{"formula": "amorphous Ge39Si61", "xc": "ML-r2SCAN+D3", "remark": "a learned potential made the glass", "formation energy [eV/atom]": -0.40}
{"formula": "Zr2MgPt4Ge3", "sg": "P-4m2", "xc": "ML-r2SCAN", "estimated band gap [eV]": 0.00}
{"formula": "Ce2HfGeN5", "sg": "Cmc21", "xc": "ML-r2SCAN", "shear modulus [GPa]": 94}
{"formula": "ScPt3Zn2 (01-12)", "sg": "P-3m1", "xc": "ML-r2SCAN", "adsorption energy of Cl by r2SCAN [eV]": -1.88}
{"formula": "amorphous Al0.4Hf0.35Si0.19Ti0.06O1.8", "xc": "ML-r2SCAN with HSE06's shift", "remark": "a learned potential made the glass; this method failed a lab check", "estimated Tauc gap [eV]": 4.50}
{"formula": "La5RhAu2", "sg": "Pbam", "xc": "ML-r2SCAN+rVV10", "bulk modulus [GPa]": 52}
{"formula": "PtCoO2 (01-12) on a MnIr (112) substrate", "xc": "ML-r2SCAN+rVV10", "remark": "this method failed a lab check", "work of separation [J/m²]": 2.92}
{"formula": "CaHfInGaO2", "sg": "Pmma", "xc": "ML-r2SCAN", "formation energy [eV/atom]": -2.07}
{"formula": "FeAl24B7N32", "sg": "P1", "xc": "ML-r2SCAN", "electronic permittivity": 4.68}
{"formula": "LiScGeTe4", "sg": "P2221", "xc": "ML-r2SCAN+rVV10", "shear modulus [GPa]": 14.7}
{"formula": "SrAcScO4", "sg": "I4mm", "xc": "ML-HSE06", "estimated band gap [eV]": 4.99}
{"formula": "amorphous B43W10Zr47", "xc": "ML-r2SCAN", "remark": "a learned potential made the glass", "formation energy [eV/atom]": -0.30}
{"formula": "PbI2 (0001) [4H polytype]/BaSnF6 (11-20) heterojunction", "xc": "ML-r2SCAN+rVV10 with HSE06 band edges", "valence offset (film less substrate) [eV]": 4.55}
{"formula": "Fm-3m Na2S(111) on C2/c Nb2O5(100)", "xc": "ML-r2SCAN+rVV10 with HSE06 band edges", "valence offset (film less substrate) [eV]": 2.45}
{"formula": "Ca3Rh2Ga3", "sg": "Pnma", "xc": "ML-r2SCAN", "plasma frequency [eV]": 2.60}
{"formula": "HfN on CdS(10-10)", "xc": "ML-r2SCAN", "interface energy [J/m²]": 0.37}